According to ML-r²SCAN, quasi-harmonic to first order, cubic La3In5O12 [Ia-3d, #230] has an α_V/3 at 300 K (r2SCAN) of 7.6 ppm/K.

At the ML-HSE06 level, monoclinic Li4BiRbO6 [C2, #5] shows an estimated E_gap of 3.13 eV.

According to ML-r2SCAN, amorphous Ta26Fe22Al33Si19 (remark: a learned potential made the glass) has a mass per unit volume of 8.38 g/cc.

According to ML-HSE06, a Mg dopant on a Sr site in monoclinic Sr2GaSiP [P21/m, #11] (remark: further charges may be stable) has a (+/0) donor level above the valence band of 0.01 eV.

According to ML-r2SCAN, rhombohedral Sr3Pd6PtB2 [R-3m, #166] has a G of 46.2 GPa.

According to ML-HSE06 with spin–orbit coupling, InAs0.5625P0.4375/Al0.9375Ga0.0625As0.0625Sb0.9375 on InP(001) (remark: this method failed a lab check) has a barrier height for electrons going from the first layer to the second layer of 0.85 eV.

According to ML-HSE06, on the structure from r²SCAN, monoclinic La2Hf2O7 [P21/c, #14] has a high-frequency dielectric constant (HSE06) of 3.89.

According to ML-HSE06, the In self-interstitial in rhombohedral In3GaO6 [R-3, #148] (remark: further charges may be stable) has a (0/-) acceptor level above the valence band of 3.47 eV.

According to ML-r²SCAN with HSE06 band edges, an O vacancy defect in rhombohedral Ir6UO12 [R-3, #148] (growth conditions most conducive to defect formation) (remark: further charges may be stable) has a formation energy with the Fermi level at midgap of 2.04 eV.

At the ML-RPBE level, the (01-12) face of trigonal PtAu2Al6 [P-3m1, #164] shows an O adsorption energy (RPBE) of -1.30 eV.

At the ML-r2SCAN level, the (301) face of tetragonal NpSi8 [I4/mmm, #139] shows an adsorption energy E_ads of O at the r2SCAN level of -1.58 eV.

According to ML-r²SCAN+rVV10, TiAl(101) on PbWO4(101) (scheelite structure) (remark: this method failed a lab check) has an interfacial work of separation of 1.14 J/m2.

According to ML-r2SCAN, crystalline Sc3Ti on a-ZrO2 (remark: a learned potential made the glass) has a rigid work of separation of 5.15 J/m2.

At the ML-r2SCAN level, SrMgCu10 [Pmmm] shows an ω_p of 5.81 eV.

According to ML-r2SCAN, (Sr,Na)O_x-inserted amorphous SiO2/HfO2 (inserted cations: 50% Sr, 50% Na) (remark: a learned potential made the glass; this method failed a lab check; the HfO2 is largely crystalline) has a threshold-voltage change (ΔV_TH) of -1.416 V.

At the ML-r2SCAN level, a neutral Li vacancy defect in orthorhombic Fr2LiAs [Cmcm, #63] (Li-rich conditions) shows an E_form of 1.50 eV.

According to ML-r2SCAN, rhombohedral ScNi2Ga2 [R3m, #160] has a resistivity ρ at 300 K of 18.7 uOhm cm.

At the ML-r²SCAN+rVV10 level, orthorhombic LiMg2BiTe [I212121, #24] shows a hole effective mass of 0.68 m0.

According to ML-r2SCAN, orthorhombic VW6Nb [Cmmm, #65] has an ω_p of 6.54 eV.

According to ML-r2SCAN, orthorhombic Zr12AlSb2Ru6C12 [Cmcm, #63] has a bulk modulus B of 213 GPa.

According to ML-r2SCAN, orthorhombic GaSi5 [Imm2, #44] has an estimated E_gap of 0.00 eV.

According to ML-r²SCAN+rVV10, P63mc GaN(10-10) on R-3 ZnTiO3(0001) (remark: this method failed a lab check) has an interfacial work of separation of 1.65 J/m2.

At the ML-r2SCAN level, tetragonal Ga2Pd9Sb [P4/mmm, #123] shows a G of 49.1 GPa.

According to ML-r²SCAN+rVV10, AgMg(110) on top of YPO4(100) (remark: this method failed a lab check) has an interfacial work of separation of 0.81 J/m2.